Machine-learning estimates, not calculations

interface between NiAl (110) and MgF2 (101) by ML-predicted r2SCAN+rVV10 (remark: this method failed a lab check: a work of adhesion's change between two substrates) → interfacial work of separation 0.52 J/m2
hexagonal BN (0001)/CrVO4-type InVO4 (010) by ML-predicted r2SCAN+rVV10 → interfacial work of separation 0.34 J/m2
hexagonal Pt2Ge (10-11)/cubic LaPb3 (110) by ML-predicted r2SCAN+rVV10 → interfacial work of separation 2.54 J/m2
hexagonal TaSi2 (10-10)/cubic LaCd (110) by ML-predicted r2SCAN+rVV10 → interfacial work of separation 2.82 J/m2
L-Mg2NF (100)/rhombohedral double perovskite Ba2BiSbO6 (10-11) by ML-predicted r2SCAN+rVV10 → interfacial work of separation 0.94 J/m2
Pmmn CuTe(001) on P6/mmm YB2(10-10) by ML-predicted r2SCAN+rVV10 → interfacial work of separation 1.84 J/m2
orthorhombic CoGe2 (110)/cubic SnF3 (110) by ML-predicted r2SCAN+rVV10 (remark: this method failed a lab check: work of separation) → interfacial work of separation 0.77 J/m2
cubic ScAs (100)/hexagonal PbI2 (0001) by ML-predicted r2SCAN+rVV10 (remark: this method failed a lab check: work of separation) → interfacial work of separation 0.26 J/m2
Pm-3m ScRh3(111) on P-3m1 ZrS2(0001) by ML-predicted r2SCAN+rVV10 (remark: this method failed a lab check: work of separation) → interfacial work of separation 1.79 J/m2
cubic RuAl (111)/body-centered cubic V (111) by ML-predicted r2SCAN+rVV10 → interfacial work of separation 8.05 J/m2
rock-salt ThGe (100)/cubic NaBr (100) by ML-predicted r2SCAN+rVV10 (remark: this method failed a lab check: work of separation) → interfacial work of separation 0.82 J/m2
hexagonal AlB2 (10-11)/orthorhombic YAlO3 (100) by ML-predicted r2SCAN+rVV10 (remark: this method failed a lab check: work of separation) → interfacial work of separation 1.37 J/m2
tetragonal Bi2O2Te (103)/hexagonal LaSeF (10-10) by ML-predicted r2SCAN+rVV10 → interfacial work of separation 0.45 J/m2
orthorhombic NiSi (111)/α-Tl (0001) by ML-predicted r2SCAN+rVV10 → interfacial work of separation 1.8 J/m2
Ia-3 Dy2O3(110) on Ia-3 Gd2O3(110) by ML-predicted r2SCAN+rVV10 → interfacial work of separation 2.59 J/m2
P3121 GeO2(10-11) on I4/mmm Sr4As2O(001) by ML-predicted r2SCAN+rVV10 → interfacial work of separation 1.73 J/m2